Learned estimates of DFT results for possibly hypothetical materials (not simulated directly):

| compound | space group | system | method | remark | (+/0) thermodynamic transition level above the valence band edge [eV] |
|---|---|---|---|---|---|
| InSiTe3 | C2/m | F on Te's site | ML-DD-RSH-CAM | further charges may be stable | 1.07 |
| InAlAs2 (indium aluminum arsenide) | I-42d | Co_Al | ML-DD-RSH-CAM | further charges may be stable | 0.01 |